Please note that all values here are machine-learned estimates of the indicated method's results, not actual calculations or measurements. Some random noise has been added.

[ML-predicted r2SCAN] The dopant segregation energy (positive if the dopant prefers the semiconductor interior to every interface site) for Ag at an interstitial site at the interface of SiGe(110) with an overlayer of NiGe (remark: an idealized interface) is -2.0 eV.
Question: For the In(101)/wurtzite-type ZnO(11-20) interface with F at 8.6 atoms per nm² (remark: not checked against measurements), what is the relaxed adhesion energy (work per area to split the interface, minimized over which surface keeps the impurity) in ML-predicted r2SCAN? Answer: 0.95 J/m².
At the ML-predicted HSE06 level, the binding energy (energy released when two neutral defects form a neutral pair) for a complex of a single Co interstitial and substitutional C on the La site at nearest-neighbour separation in rhombohedral LaAlO3 is about 3.6 eV.
In the case of quartz-type GeO2 with the Se-on-O substitution sitting right next to La substituting for Ge, the neutral-pair binding energy from ML-predicted HSE06 is 1.7 eV.
Estimated pairwise binding energy for Ag on the Al sublattice paired with the O_N substitutional defect at nearest-neighbour distance in AlN (P63mc) (remark: all defects neutral) (ML-predicted HSE06): 4.8 eV.
In ML-predicted r2SCAN, the segregation energy (best interface site versus semiconductor bulk, negative values favour pile-up) associated with an extra C atom between lattice sites at the interface of Ge(001) with an overlayer of amorphous Al2Si2O7 (remark: an idealized interface; a learned potential made the glass) is -2.81 eV.
The ML-predicted HSE06 number for the incremental interstitial binding energy of Fe at an interstitial site attached to the Te4V complex in Si (Fd-3m) (remark: all defects neutral) is about 0.5 eV.
In ML-predicted r2SCAN, the work of separation (relaxed separated slabs minus the joined interface, per unit area, with the impurity on its preferred side) associated with an interface holding a sheet density of 9.2e14 N atoms per cm² between TiN(001) and V2C(110) (ζ-Fe2N structure) (remark: not checked against measurements) is 0.69 J/m².
If you need the pair binding strength (energy by which the neutral pair lies below its separate neutral constituents) for Sc on the Zn sublattice in the first coordination shell of Y substituting for Zn in zinc-blende ZnSe, ML-predicted HSE06 gives 0.7 eV.
With the ML-predicted r2SCAN functional, the segregation energy (negative when the best interface site is more stable than a site inside the semiconductor) for the Zn_i defect at the SiGe(110) face beneath a layer of Pt3Si (remark: an idealized interface) works out to -3.2 eV.
Based on ML-predicted HSE06, the sequential binding energy (energy with which the preformed neutral cluster holds one further neutral interstitial) for the B4V cluster in Ge (Fd-3m) with one Cr atom in an interstitial position attached is estimated at about 3.6 eV.
In this work, the binding energy (cost of moving the two defects far apart, all species neutral) for the Mg-on-Si substitution immediately neighbouring the Li-on-Si substitution in SiGe at the ML-predicted HSE06 level is 1.43 eV.
The ML-predicted HSE06 value of the association energy (energy released on pairing, with all species neutral) for Se on the N sublattice paired with the Sn_B substitutional defect at nearest-neighbour distance in bulk hexagonal BN is about 2.9 eV.
We consider Nb(110) in contact with LiYF4(101) (scheelite structure) across an interface containing P at 0.17 monolayer coverage (remark: this method failed a lab check: a work of adhesion's change between two substrates), for which the ML-predicted r2SCAN+rVV10 relaxed work of separation (cost per unit area of detaching the film, with the impurity on the more favourable face) is about 1.06 J/m².
The entry for the interface between NiAl(110) and Ta2C(01-11) (anti-CdI2 structure) containing 7.2e14 atoms/cm² of C (remark: this method has passed no lab check, and failed one on pairs that react) records the ML-predicted r2SCAN+rVV10 relaxed separation energy per unit area as 3.47 J/m².
